Estimates, from a fitted model

compound | ML-estimated elastic constant C11 [GPa]
LaPt₄Sb₁₂ | 157
LuCo₂B₂C | 319
CeTe₆ | 66
Ti₁.₂₈Ni₀.₇₂ | 202
DyCr | 91
Mg₀.₈Ni₀.₂F₂ (space group P4₂/mnm) | 153
CaYO3 | 212
Hf6Ge2Co | 232
AlIn2As3 | 99
La₂Zn₃S₆ | 106
Fe₂Ge | 214
Mg₂Al₃In₂ | 83
GeRu₃ | 392
RbLiTa₂Cl₁₂ | 19.3
AgSi | 138
beryllium perrhenate | 68
OLuSc | 195
Ta₂MnPb₃O₉ | 168
Mn₂.₂₃₅₆Sr₀.₁₉₄₄Fe₀.₄₇Ca₀.₁₂Al₁.₉₈Si₃O₁₂ | 312
PbSe1.3776O0.5904 | 75
Al₄FeV₅ (space group P4/mmm) | 231
Co₀.₀₅Mn₀.₉₅O | 216
Y0.75Pr0.25Cu | 102
Nb₃F | 283